Machine-learning estimates, not calculations

{"compound": "F-43m ScPtSb(110) on F-43m InSb(100)", "method": "ML-r²SCAN+rVV10", "work of separation [J/m²]": 1.28}
{"compound": "IrGe(011) grown on LiCoO₂(0001)", "method": "ML-r²SCAN+rVV10", "remark": "this method failed a lab check: work of separation", "work of separation [J/m²]": 0.94}
{"compound": "TiB₂(0001) grown on ZrRu(111)", "method": "ML-r²SCAN+rVV10", "work of separation [J/m²]": 5.9}
{"compound": "ZrGe(110) grown on HgF₂(100)", "method": "ML-r²SCAN+rVV10", "remark": "this method failed a lab check: work of separation", "work of separation [J/m²]": 3.47}